Approximate values from a learned model for known or invented materials (not simulated directly):

When magnesium in tungsten at 600 K is calculated with ML-DFT (r2SCAN), the free energy of segregation to grain boundaries is -0.77 eV.
When Nb in Pd at 900 K is calculated with ML-DFT (r2SCAN), the free energy of segregation to grain boundaries is -0.07 eV.